Estimated by a model fitted to DFT

monoclinic HfO2 in P21/c, Lu_Hf-O_i pair
functional: surrogate HSE06
remark: shallow levels aren't counted
transition level above valence band (-1/-3): 2.7 eV

wurtzite AlN, W at an Al site beside Sn in place of one Al atom
functional: surrogate HSE06
remark: shallow levels aren't counted
transition level above valence band (+4/+3): 0.96 eV

beta-SiC, P on Si's site next to Pd on Si's site
functional: surrogate HSE06
remark: shallow levels aren't counted
+1/0 thermodynamic level (from VBM): 0.52 eV

HfZrO4 in Pc, vacancy left by a missing Hf atom immediately neighbouring the O_i defect, an ordered alloy
functional: ML-predicted HSE06
remark: shallow levels aren't counted
-1/-2 level relative to the VBM: 1.83 eV

α-Al2O3, nearest-neighbour configuration of the Ca-on-Al substitution and the Sr_Al substitutional defect
functional: ML-HSE06
remark: shallow levels aren't counted
0/-1 ionization level above the VBM: 1.39 eV

monoclinic ZrO2, Ta atom occupying a Zr site paired with a Li atom at an interstitial site
functional: surrogate HSE06
remark: shallow levels aren't counted
transition level above valence band (+2/+1): 4.33 eV